Within ML-r2SCAN+rVV10, hexagonal LaSc₇Co₄Sb₈ (P6₃mc) is found to have a compression modulus of 89 GPa.

tetragonal AgTaN₂ (I4̄2d) was studied in ML-HSE, where its estimated band gap equals 2.48 eV.

Within ML-r2SCAN with HSE06 band edges, interstitial beryllium (Beᵢ) in monoclinic Zn₃Be₂O₅ (C2) (remark: further charges may be stable) is found to have an ε(-/0) − E_v of 4.11 eV.

a ZrC/Si(111) stack, with interfacial Ga was studied in ML-r²SCAN, where its interfacial energy per unit area (γ_int) equals 0.68 J m⁻².

Within ML-r²SCAN, amorphous Si56Al35La9 oxide (remark: a learned potential made the glass) is found to have a form. energy of -3.06 eV/atom.

Within ML-r2SCAN+U, orthorhombic RaThO₃ (Pnma) is found to have an elastic shear modulus of 50 GPa.

YSc2Ir9 (R-3m) was studied in ML-r²SCAN, where its compression modulus equals 247 GPa.

Within ML-HSE, trigonal Ho₄O₅S (P3̄m1) (remark: 4f levels left out) is found to have an estimated band gap of 4.22 eV.

Within ML-r²SCAN, Mo3P on CdTe(110) is found to have an interfacial energy per unit area (γ_int) of 1.30 J m⁻².

hexagonal In₃TeIr₂ (P6₃/mmc) was studied in ML-r2SCAN+rVV10, where its elastic shear modulus equals 37.3 GPa.

Interstitial fluorine (Fᵢ) in monoclinic CuCdF₅ (Cm) was studied in ML-HSE (remark: further charges may be stable), where its ε(-/0) − E_v equals 1.92 eV.

glassy 85.7SnO₂·10.3In₂O₃·4Ga₂O₃ was studied in ML-r2SCAN+rVV10 (remark: a learned potential made the glass), where its mass density (ρ) equals 6.58 g/cm^3.

Rb4CdSF4 (I4/mmm) was studied in ML-r²SCAN, where its estimated band gap equals 1.66 eV.

Within ML-r2SCAN+rVV10 with HSE06 band edges, Pm-3m NdZn(100) on Pnma Sb2S3(100) (remark: this method failed a lab check; 4f levels left out) is found to have an n-type SBH of 0.48 eV.

the β-Al₀.₇₅In₀.₂₅GaO₃/β-Al₀.₅In₀.₂₅Ga₁.₂₅O₃ heterojunction grown on β-Al₀.₇₅Ga₁.₂₅O₃(2̄01) was studied in an ML model of a dielectric-dependent hybrid + spin-orbit coupling (remark: this method failed a lab check), where its conduction band discontinuity ΔE_c (positive if higher in the second layer) equals -0.25 eV.

orthorhombic Be₃₁FeO₃₂ (Fmm2) was studied in ML-r²SCAN, where its estimated band gap equals 1.58 eV.

I4/mmm Pa(110) on P63/mmc Zr2N2S(0001) was studied in ML-r2SCAN+rVV10 with HSE06 band edges (remark: this method failed a lab check), where its n-type SBH equals -0.27 eV.

melt-quenched amorphous Zr₆₅Ta₉B₂₆ was studied in ML-r²SCAN (remark: a learned potential made the glass), where its energy of formation from the elements equals -0.14 eV/atom.

rhombohedral Mg₂CdO₄ (R3̄m) was studied in ML-r²SCAN (remark: without LO-TO splitting), where its top zone-centre optical mode equals 759 cm⁻¹.

the Os impurity in Mo at T = 900 K was studied in ML-r²SCAN, where its GB segregation free energy equals -0.85 eV.

Within ML-r2SCAN+rVV10, NbC(100) with a MoC(112̄0) overlayer (remark: this method failed a lab check) is found to have an ideal work of separation of 3.59 J m⁻².

tetragonal TbRbS₂ (P4₃2₁2) was studied in ML-r2SCANh, where its ε(0) equals 11.3.

Within ML-r²SCAN, orthorhombic Er₃AlC₃ (Pmma) is found to have a free-carrier plasma frequency of 3.32 eV.

glassy Si₀.₅₅Sr₀.₄₅O₁.₁₀₈N₀.₂₉₅ was studied in ML-r²SCAN (remark: a learned potential made the glass), where its estimated electronic gap counting tail states equals 3.28 eV.